Compound	Theory	Remark	EWF [eV]
crystalline Al3BiN4 on amorphous HfO2 with 4.5 O/nm² between them	ML-r2SCAN	a learned potential made the glass; this method failed a lab check	4.5
interface between crystalline AgIr and a-ZrO2	ML-r2SCAN	a learned potential made the glass; this method failed a lab check	4.5
interface between crystalline Mo3AlN4 and a-ZrO2, with 2 interfacial O atoms per nm²	ML-r2SCAN	a learned potential made the glass; this method failed a lab check	4.1
interface between crystalline MoTiC2 and a-SiO2	ML-r2SCAN	a learned potential made the glass; this method failed a lab check	4.2
interface between largely disordered Y3Mo and a-Al2O3	ML-r2SCAN	a learned potential made the glass; this method failed a lab check	3.3
crystalline W3Ru on amorphous SiO2	ML-r2SCAN	a learned potential made the glass; this method failed a lab check	4.4
interface between crystalline Zr3OsN4 and a-HfO2	ML-r2SCAN	a learned potential made the glass; this method failed a lab check	4.0
interface between W3Cr and a-ZrO2	ML-r2SCAN	a learned potential made the glass; this method failed a lab check	4.0
interface between crystalline Hf3Ti and a-ZrO2, with 2 interfacial O atoms per nm²	ML-r2SCAN	a learned potential made the glass; this method failed a lab check	3.5
interface between IrBe and a-HfO2	ML-r2SCAN	a learned potential made the glass; this method failed a lab check	4.2
interface between W3Ni and a-Al2O3	ML-r2SCAN	a learned potential made the glass; this method failed a lab check	4.1
interface between NbZr and a-Al2O3, with 7 interfacial O atoms per nm²	ML-r2SCAN	a learned potential made the glass; this method failed a lab check	3.7
interface between Ir3V and a-Al2O3	ML-r2SCAN	a learned potential made the glass; this method failed a lab check	4.8
Ag3Hf on amorphous Al2O3	ML-r2SCAN	a learned potential made the glass; this method failed a lab check	3.9
interface between Zr3Ba and a-HfSiO4, with 4.5 interfacial O atoms per nm²	ML-r2SCAN	a learned potential made the glass; this method failed a lab check	3.6
Re3Fe on amorphous Al2O3 with 7 O/nm² between them	ML-r2SCAN	a learned potential made the glass; this method failed a lab check	5.3
interface between BaTa and a-ZrO2	ML-r2SCAN	a learned potential made the glass; this method failed a lab check	3.5
crystalline Ti3HfN4 on amorphous HfSiO4 with 7 O/nm² between them	ML-r2SCAN	a learned potential made the glass; this method failed a lab check	5.6
interface between crystalline WAlC2 and a-HfSiO4, with 2 interfacial O atoms per nm²	ML-r2SCAN	a learned potential made the glass; this method failed a lab check	4.2
interface between crystalline Mo3NbN4 and a-HfO2	ML-r2SCAN	a learned potential made the glass; this method failed a lab check	3.9
largely disordered PbCu on amorphous Al2O3	ML-r2SCAN	a learned potential made the glass; this method failed a lab check	4.1
BeIr on amorphous Al2O3	ML-r2SCAN	a learned potential made the glass; this method failed a lab check	4.4
interface between NbRe and a-HfSiO4	ML-r2SCAN	a learned potential made the glass; this method failed a lab check	4.1
interface between crystalline NbRu and a-Al2O3	ML-r2SCAN	a learned potential made the glass; this method failed a lab check	4.3
W3Re on amorphous HfO2 with 2 O/nm² between them	ML-r2SCAN	a learned potential made the glass; this method failed a lab check	4.1
interface between AlPb and a-HfO2	ML-r2SCAN	a learned potential made the glass; this method failed a lab check	3.6
crystalline HfTaC2 on amorphous ZrO2 with 7 O/nm² between them	ML-r2SCAN	a learned potential made the glass; this method failed a lab check	3.6
interface between Tc3Cu and a-HfO2, with 4.5 interfacial O atoms per nm²	ML-r2SCAN	a learned potential made the glass; this method failed a lab check	4.7
Sc3Sr on amorphous Al2O3	ML-r2SCAN	a learned potential made the glass; this method failed a lab check	3.2
interface between Zr3Cu and a-HfSiO4	ML-r2SCAN	a learned potential made the glass; this method failed a lab check	3.9
interface between largely disordered Pb3Ru and a-Al2O3	ML-r2SCAN	a learned potential made the glass; this method failed a lab check	4.0
interface between Os3Pt and a-HfSiO4	ML-r2SCAN	a learned potential made the glass; this method failed a lab check	5.0